# Predictions of a model fitted to DFT for known or invented materials

According to ML-r²SCAN+rVV10, Ag₄HfS₄ (No. 121) (at 300 K) has a κ_L (isotopically pure) of 0.45 W/(m K). According to ML-r²SCAN, Y₃AlS₆ (No. 146) has a r2SCAN-BTE orientationally averaged lattice thermal conductivity at 300 K in the isotopically pure limit of 2.59 W/(m K). According to ML-r²SCAN+rVV10, YGeTe3 (P-31m) (temperature: 300) has a r2SCAN-BTE orientationally averaged lattice thermal conductivity at 300 K in the isotopically pure limit of 2.87 W/(m K). According to ML-r²SCAN+rVV10, Ca2SeS (R3m) has a r2SCAN-BTE orientationally averaged lattice thermal conductivity at 300 K in the isotopically pure limit of 5.9 W/(m K). At the ML-r²SCAN level, AcGa₅N₆ (No. 12) shows a r2SCAN-BTE orientationally averaged lattice thermal conductivity at 300 K in the isotopically pure limit of 4.8 W/(m K). According to ML-r²SCAN, Lu₃AgO₆ (No. 2) (at 300 K) has a κ_L (isotopically pure) of 7.5 W/(m K). At the ML-r²SCAN level, BiScO₃ (bismuth scandate) (No. 14) shows a r2SCAN-BTE orientationally averaged lattice thermal conductivity at 300 K in the isotopically pure limit of 2.65 W/(m K). According to ML-r²SCAN, Li5Cd4SnSb3 (P-42m) has a r2SCAN-BTE orientationally averaged lattice thermal conductivity at 300 K in the isotopically pure limit of 1.64 W/(m K).